Estimated by a model fitted to DFT

1. Pnnm OsAs2(101) on P3m1 CuScS2(11-20): ML-estimated r2SCAN+rVV10 work of separation 1.53 J/m²
2. cubic YB12(100) on top of η′-Cu6Sn5(001): ML-estimated r2SCAN+rVV10 work of separation 2.16 J/m²
3. orthorhombic KAuO2(010) on top of hexagonal YCuO2(11-20): ML-estimated r2SCAN+rVV10 work of separation 0.8 J/m²
4. tetragonal Co2B(101) on top of orthorhombic SiS2(010): ML-estimated r2SCAN+rVV10 (remark: this method failed a lab check: work of separation) work of separation 0.97 J/m²
5. cubic MgPd(100) on top of hcp Tl(10-11): ML-estimated r2SCAN+rVV10 work of separation 2.16 J/m²
6. cubic La(100) on top of orthorhombic AlGaN2(110) [wurtzite (10-10)]: ML-estimated r2SCAN+rVV10 (remark: this method failed a lab check: work of separation) work of separation 2.39 J/m²
7. P63/mmc Zn(0001) on P42/mnm IrO2(110): ML-estimated r2SCAN+rVV10 work of separation 2.11 J/m²
8. cubic BaMoO3(100) on top of B2 TiTc(100): ML-estimated r2SCAN+rVV10 work of separation 3.22 J/m²
9. rhombohedral Ni3C(01-12) on top of CrB-type TaB(001): ML-estimated r2SCAN+rVV10 work of separation 5.73 J/m²
10. Li(110) on Pb-ended PbTiO3(100) (tetragonal perovskite structure): ML-estimated r2SCAN+rVV10 (remark: this method failed a lab check: a work of adhesion's change between two substrates) work of separation 1 J/m²
11. P-4m2 InGaAs2(100) [zincblende (110)] on Ia-3 Dy2O3(110): ML-estimated r2SCAN+rVV10 work of separation 0.68 J/m²
12. orthorhombic CaCl2(010) on top of monoclinic MnPS3(001): ML-estimated r2SCAN+rVV10 work of separation 0.19 J/m²
13. P63/mmc Mo2GaC(0001) on Fm-3m SnF3(100): ML-estimated r2SCAN+rVV10 (remark: this method failed a lab check: work of separation) work of separation 0.59 J/m²
14. hexagonal Hf(10-10) on top of trigonal SnSe2(0001): ML-estimated r2SCAN+rVV10 (remark: this method failed a lab check: work of separation) work of separation 3.57 J/m²
15. tetragonal Zr2Ni(110) on top of cubic TiC(100): ML-estimated r2SCAN+rVV10 work of separation 3.18 J/m²
16. cubic TiC(100) on top of B2 TiTc(110): ML-estimated r2SCAN+rVV10 work of separation 4.1 J/m²
17. P6/mmm AlB2(0001) on R-3m B6As(01-12): ML-estimated r2SCAN+rVV10 (remark: this method failed a lab check: work of separation) work of separation 2.95 J/m²
18. Im-3m Mo(111) on P6222 NbGe2(0001): ML-estimated r2SCAN+rVV10 work of separation 3.89 J/m²
19. tetragonal Cs2HgO2(101) on top of SnSe(100) (Pnma): ML-estimated r2SCAN+rVV10 work of separation 0.23 J/m²
20. D022 NbGa3(001) on top of Heusler Co2MnSn(100): ML-estimated r2SCAN+rVV10 work of separation 3.79 J/m²
21. cubic TmMg(100) on top of hexagonal Sr(0001): ML-estimated r2SCAN+rVV10 work of separation 1.42 J/m²
22. Im-3m Mo(110) on Fd-3m ZrW2(100): ML-estimated r2SCAN+rVV10 work of separation 5.36 J/m²
23. cubic HfC(100) on top of orthorhombic IrSi(101): ML-estimated r2SCAN+rVV10 work of separation 2.93 J/m²
24. η′-Cu6Sn5(001) on top of cubic Si(100): ML-estimated r2SCAN+rVV10 (remark: this method failed a lab check: work of separation) work of separation 2.04 J/m²